Estimated by a model fitted to DFT

surrogate r²SCAN+rVV10 predicts that Fd-3m YIr2(111) on Pa-3 RuTe2(111) (remark: this method failed a lab check: work of separation) has an ideal work of separation of 2.9 J m-2.

surrogate r²SCAN+rVV10 gives SrPd5(0001) deposited on cobalt distannide (110) an ideal work of separation of 3.49 J m-2.

surrogate r²SCAN+rVV10 gives barium fluoride (110) deposited on tellurium dioxide (110) an ideal work of separation of 0.31 J m-2.

surrogate r²SCAN+rVV10 predicts that scandium(III) sulfide (001) deposited on neodymium aluminate (10-14) has an ideal work of separation of 1.07 J m-2.

surrogate r²SCAN+rVV10 gives Fm-3m Pd(100) on P42/mnm IrO2(101) an ideal work of separation of 2.56 J m-2.

surrogate r²SCAN+rVV10 gives YZn(111) deposited on Co2MnSi(111) an ideal work of separation of 3.68 J m-2.

surrogate r²SCAN+rVV10 predicts that P-3m1 PtSe2(0001) on I-42d SiO2(101) (remark: this method failed a lab check: work of separation) has an ideal work of separation of 0.88 J m-2.

surrogate r²SCAN+rVV10 gives iron(110) deposited on copper(100) an ideal work of separation of 3.62 J m-2.

surrogate r²SCAN+rVV10 predicts that AlGaAs2(112) [zincblende (110)] deposited on germanium(110) has an ideal work of separation of 2.11 J m-2.

surrogate r²SCAN+rVV10 gives YZn(110) deposited on FeAl6(111) an ideal work of separation of 2.41 J m-2.

surrogate r²SCAN+rVV10 predicts that silver(100) deposited on sodium(100) has an ideal work of separation of 1.09 J m-2.

surrogate r²SCAN+rVV10 gives iron(110) in contact with Ga-ended Ti2GaC(0001) (211 MAX type) (remark: this method has passed no lab check, and failed one on pairs that react) an ideal work of separation of 3.97 J m-2.